At the ML-HSE06 hybrid DFT level, ErBiGeO5 [Pbca] shows a real part of the refractive index of 1.99.
According to ML-HSE06 hybrid DFT, BaEr2S4 [Pnma] has a real part of the refractive index of 2.30.
At the ML-HSE06 hybrid DFT level, BaBi3In3TiO12 [R3] shows a real part of the refractive index of 2.23.
According to ML-r²SCAN and r²SCAN+rVV10, Sr2HfPb6Br20 [P2_1] has a real part of the refractive index of 2.09.
According to ML-HSE06 hybrid DFT, Al4CuTeAsS3O [C2/c] has a real part of the refractive index of 2.37.
At the ML-HSE06 hybrid DFT level, RhAsO4 [I4_1md] shows a real part of the refractive index of 2.43.
According to ML-r2SCAN meta-GGA, Zn3GaYSe6 [R3] has a real part of the refractive index of 2.53.
According to ML-HSE06 hybrid DFT, BP [F-43m] has a real part of the refractive index of 2.87.
According to ML-r²SCAN and r²SCAN+rVV10, NaBaPS4 [P1] has a real part of the refractive index of 2.03.
At the ML-r²SCAN+U and HSE06 level, ZnFe2O4 [P2_1/m] shows a real part of the refractive index of 2.19.
According to ML-HSE06 hybrid DFT, Al3Ga2CuAg2Te9 [P-1] has a real part of the refractive index of 2.82.
According to ML-r2SCAN meta-GGA, Tl2SrV4O12 [P4/nbm] has a real part of the refractive index of 1.97.
At the ML-HSE06 hybrid DFT level, CuFeO(AsO4) [Pnma] shows a real part of the refractive index of 1.99.
At the ML-r²SCAN, of the electrons alone, at long wavelengths level, Na4HfAl2Se7 [R-3m] shows a real part of the refractive index of 2.38.
According to ML-HSE06 hybrid DFT, YSiF7 [P2_1] has a real part of the refractive index of 1.433.
According to ML-HSE06 hybrid DFT, Y3NbO6 [P1] has a real part of the refractive index of 2.15.
According to ML-r2SCAN meta-GGA, BaSi7P10 [P1] has a real part of the refractive index of 3.15.
At the ML-HSE06 hybrid DFT level, C18H14N4 [Cm] shows a real part of the refractive index of 1.75.
According to ML-HSE06 hybrid DFT, Na2CaUS4 [P-4] has a real part of the refractive index of 2.16.
According to ML-HSE06 hybrid DFT, Ca2B2S5 [P1] has a real part of the refractive index of 2.05.
At the ML-r²SCANh, of the electrons alone, at long wavelengths level, Cs4LiNb5O15 [Amm2] shows a real part of the refractive index of 2.06.
According to ML-HSE06, on the structure from r²SCAN+U, of the electrons alone, at long wavelengths, Sr3CrV4O16 [I-4] has a real part of the refractive index of 1.89.
At the ML-r²SCAN and r²SCAN+rVV10 level, BaCa3Mg20S24 [C2/m] shows a real part of the refractive index of 2.19.
At the ML-r²SCAN and r²SCAN+rVV10 level, ZrNAt [Pmmn] shows a real part of the refractive index of 2.61.
According to ML-r2SCAN meta-GGA, Ca2Y2O5 [P212121] has a real part of the refractive index of 1.93.
At the ML-r2SCAN meta-GGA level, AlSbO4 [I-4] shows a real part of the refractive index of 1.520.
At the ML-HSE06 hybrid DFT level, Ba2SrCuCr2F14 [C2/c] shows a real part of the refractive index of 1.542.
According to ML-r2SCAN meta-GGA, CaAlB3O7 [P21/c] has a real part of the refractive index of 1.72.
At the ML-r²SCAN and r²SCAN+rVV10 level, ordered InTe0.75S0.25 [Cc] shows a real part of the refractive index of 3.01.
According to ML-HSE06 hybrid DFT, Lu4Ti3O12 [P-1] has a real part of the refractive index of 2.11.
At the ML-r²SCAN+rVV10 and HSE06 level, SrAg2GeSe4 [Pmn2_1] shows a real part of the refractive index of 2.51.
According to ML-r2SCAN meta-GGA, PdIn6Ga2Se8 [Fm-3m] has a real part of the refractive index of 3.51.